Values estimated by a neural network for materials that may not exist (not simulated directly)

With ML-r2SCAN+rVV10, we obtain for the barium niobium oxide Ba3Nb2O in Pbam a bulk modulus of 28 GPa. With ML-DFT (r2SCAN), we obtain for a-WO3-SiO2 (molar ratio 90:10) (remark: a learned potential made the glass) a static dielectric constant of 11. With ML-DFT (r2SCAN), we obtain for GeN2 in P2/m an electronic permittivity by r2SCAN of 6.8. With ML-DFT (r2SCAN), we obtain for YCdIn intermetallic in C2/m a phonon-limited resistivity at 300 K of 30 μΩ cm.